## HgCdTe2(100) [zincblende (110)] with a TiN(100) overlayer
ML-r2SCAN+rVV10 with HSE06 band edges results
remark: this method failed a lab check
E_c − E_F at the interface: -0.2 eV

## Zn0.4375Cd0.5625Se/Hg0.375Zn0.625S0.3125Te0.6875 on Zn0.5Cd0.5Se(001)
ML-HSE06+SOC results
remark: this method failed a lab check
VBM of the first layer relative to the second layer: -0.9 eV

## interface between Pb(111) and monoclinic tungsten trioxide-type WO3(−101)
ML-r2SCAN+rVV10 with HSE06 band edges results
E_c − E_F at the interface: 0.1 eV

## La2Au4GaSi3 in P-4m2, (111) surface
ML-r²SCAN results
WF: 3.9 eV

## titanium vanadium carbide (Ti4VC4) in I4/m
ML-r²SCAN results
shear elastic modulus: 154 GPa

## La0.5Y0.5ScO3/NaTa0.5Sb0.5O3 heterostructure grown on SrZrO3(001)
an ML model of a dielectric-dependent hybrid+SOC results
remark: this method failed a lab check
CBM of the second layer relative to the first layer: -1.9 eV

## TiSnGeF10 in P3m1
ML-r²SCAN results
formation energy: -2.9 eV/atom

## CuSiO3 in R-3, vacancy-mediated copper self-diffusion, ion charge: 2, path: the easiest
ML-HSE06 on a learned potential's paths results
diffusion barrier: 1.8 eV

## aluminum vanadium oxide (Al3VO6) in R-3, (001)-oriented surface
ML-r2SCAN+U results
ionisation energy: 4.8 eV

## Ag2PbSiS4 in Ama2
ML-DD-r2SCANH with spin-orbit coupling results
predicted energy band gap: 2.3 eV

## amorphous Al–Te–Se (68 at.% Al, 16 at.% Te and 16 at.% Se)
ML-r2SCAN with HSE06's shift results
remark: a learned potential made the glass; this method failed a lab check
predicted Tauc-plot optical bandgap: 1.7 eV

## RbHgF3(110)/Gd2O3(110) stack
ML-r2SCAN+rVV10 with HSE06 band edges results
remark: 4f levels left out
VBM of the film relative to the substrate: -0.1 eV

## NaAlSe2 in Pna21
an ML model of an optimally tuned hybrid with spin-orbit coupling results
predicted energy band gap: 4.7 eV

## titanium zinc germanide (Ti2ZnGe2) in P4/mbm
ML-r²SCAN results
bulk modulus B_0: 124 GPa

## amorphous Ge17Sb5Te68S10
ML-r2SCAN+rVV10 results
remark: a learned potential made the glass
per-atom formation energy: 0.0 eV/atom

## strontium tin phosphide (SrSn2P2) in P42mc, V_Sr
ML-r2SCAN with HSE06 band edges results
remark: further charges may be stable
(0/1-) defect level above the top of the valence band: 0.0 eV